Surrogate-model predictions

When an Al (111) coating on CaWO4 (001) is calculated with estimated r2SCAN+rVV10 (remark: this method failed a lab check: a work of adhesion's change between two substrates), the ideal work of separation (W_sep) is 0.5 J/m². When ZrW2 (110) grown on Dy2O3 (110) is calculated with estimated r2SCAN+rVV10 (remark: this method failed a lab check: work of separation), the separation work is 2.5 J/m². We ran estimated r2SCAN+rVV10 on WC (10-11) grown on BaSe3 (001) (remark: this method failed a lab check: work of separation) and found that its separation work is 2.5 J/m². When C2/m CoGe(100) on F-43m HfPdSn(100) is calculated with estimated r2SCAN+rVV10 (remark: this method failed a lab check: work of separation), the separation work is 2.7 J/m². When YCuO2 (11-22) grown on MgO (100) is calculated with estimated r2SCAN+rVV10, the separation work is 1.1 J/m². We ran estimated r2SCAN+rVV10 on HfSi (001) grown on TaTe4 (100) and found that its separation work is 1 J/m². When NbAs (101) grown on TmNiSb (110) is calculated with estimated r2SCAN+rVV10 (remark: this method failed a lab check: work of separation), the separation work is 2.6 J/m². When Fm-3m PrH2(111) on Fm-3m Rb2Te(111) is calculated with estimated r2SCAN+rVV10 (remark: this method failed a lab check: work of separation), the separation work is 0.2 J/m².